Surrogate-model predictions

estimated r²SCAN+rVV10 predicts that Ir(111) on LaScO3(010) (orthorhombic perovskite structure) (remark: this method failed a lab check: a work of adhesion's change between two substrates) has a separation work of 1.5 J/m2.
estimated r²SCAN+rVV10 predicts that tetragonal CaGeN2(001) on a cubic SrN2O6(100) substrate has an ideal work of separation (W_sep) of 1.2 J/m2.
estimated r²SCAN+rVV10 predicts that rhombohedral KYS2(10-14) on a tetragonal Ga2AsP(100) [zincblende (110)] substrate has an ideal work of separation (W_sep) of 0.7 J/m2.
estimated r²SCAN+rVV10 gives Pt3Sn(111) on ReB2(11−20) (rhenium diboride structure) (remark: this method has passed no lab check, and failed one on pairs that react) a separation work of 3.9 J/m2.
estimated r²SCAN+rVV10 gives hexagonal Ru(10-10) on an orthorhombic BiInO3(110) substrate (remark: this method failed a lab check: work of separation) an ideal work of separation (W_sep) of 1.7 J/m2.
estimated r²SCAN+rVV10 gives hexagonal PdTe(0001) on a tetragonal BaO2(110) substrate (remark: this method failed a lab check: work of separation) an ideal work of separation (W_sep) of 0.6 J/m2.
estimated r²SCAN+rVV10 gives La(111) on SrMoO4(112) (scheelite structure) (remark: this method failed a lab check: a work of adhesion's change between two substrates) a separation work of 1.7 J/m2.
estimated r²SCAN+rVV10 predicts that hexagonal Ru7B3(11-20) on an orthorhombic LiC(101) substrate (remark: this method failed a lab check: work of separation) has an ideal work of separation (W_sep) of 2.1 J/m2.